# Estimates from a network trained on simulations

Crystal  Symmetry  Method  K_0 [GPa]
CaNb2O9Sr3  P2_1/c  ML-r²SCAN  130
Ba3Bi4O12  Im-3m  ML-r²SCAN  125
Cr2Ga2C  P63/mmc  ML-r²SCAN  132
CMoTi3  Pm-3m  ML-r²SCAN  182
Ga2Zn  P3_121  ML-r²SCAN  67
C8RhSc3Si3  P6_3/mmc  ML-r2SCAN+rVV10  198
Y2Ni3Si5  C2/c  ML-r²SCAN  141
AgAlMg  Imma  ML-r²SCAN  82
B4Cd2Hf3  P-3m1  ML-r²SCAN  147
Ba2MnNa2PoSn2  P422  ML-r2SCAN+rVV10  29
Al2GaRh3  Pmmn  ML-r²SCAN  206
Co2Fe2Ni  Immm  ML-r²SCAN  195
C14H18Zn2N2Pd  P-1  ML-r2SCAN+rVV10  13
LaNiZn  C2/m  ML-r²SCAN  66
Co3Rh4Sr  I4/mmm  ML-r²SCAN  137
Ra4Bi3SiO12  Im-3m  ML-r2SCAN+U  127
ordered Ba2Mg1.5Zn0.5Pt3  Pm-3m  ML-r²SCAN  61
Au2Co2PtZn  I422  ML-r²SCAN  167
Ba4Zr2Zn4FePt3  Cmc21  ML-r²SCAN  44
BaNiS3Ti  Cmcm  ML-r²SCAN  76
MgNbS3  P-1  ML-r²SCAN  62
Ag2Ga4O  Fd-3m  ML-r²SCAN  87
CoTiV(MnO4)3  Cc  ML-r2SCAN+U  173
BaSb12Zn4  Im-3  ML-r2SCAN+rVV10  49